| crystal | space group | method | remark | result |
|---|---|---|---|---|
| Pbca HfO2(010) on F-43m ZnSe(100) | - | ML-r²SCAN+rVV10 | this method failed a lab check | work of separation 1.13 J/m^2 |
| Tm2Te2Se | R-3m | ML-r²SCAN | - | bulk modulus 20.9 GPa |
| Pnma LaCrO3(100) on C2/m ZnV2O6(201) | - | ML-r²SCAN+rVV10 with HSE06 band edges | - | valence band offset E$_v$(film) − E$_v$(substrate) 1.26 eV |
| In(101)/niobium monoxide-type NbO(110) interface | - | ML-r²SCAN+rVV10 | this method failed a lab check | work of separation 2.15 J/m^2 |